Estimates, from a fitted model

Columns: ML-estimated hardness [GPa]; ML-estimated characteristic Debye temperature [K]; ML-estimated heat of formation [eV/atom]; ML-estimated bulk modulus B [GPa]; ML-estimated atomic volume [Å³]
MnGe2 4.69 390 -0.07 93 15.0
CaO6 1.86 310 -0.84 24.5 14.1
Ag2Rb2Se3 0.66 160 -0.71 23.4 29
PrEuS3Ag 1.88 250 -1.86 56 24
MoErEuS3 3.19 270 -1.79 71 22
Ti9Cu 3.23 380 -0.03 105 16.9
Tl2Gd 1.08 150 -0.43 55 26
Ni0.38Ir0.62 2.63 390 0.01 293 13.0
Cu1.1Pt0.83Pd0.14Bi0.97S1.184Te1.776 1.59 160 -0.31 53 24
NiMg 2.05 400 -0.15 86 14.4
BaSiP 4.06 290 -0.85 46.1 28
Au6Ca 2.29 180 -0.29 123 18.8
Ti0.89V0.11C 31.7 910 -0.93 248 10.3
GeC 24.4 740 0.12 198 11.9
SrP6 4.05 290 -0.43 32.6 22
SrNdCoS3 3.06 290 -1.84 59 22
Ta3VGe2 9.6 360 -0.41 205 15.9
Tm11In9Pd4 3.56 230 -0.75 78 23
TlLaCuS3 1.77 220 -1.28 40.7 24
PdFe2O4 8.0 450 -1.42 174 11.0
IrC2 21.6 430 0.34 276 10.1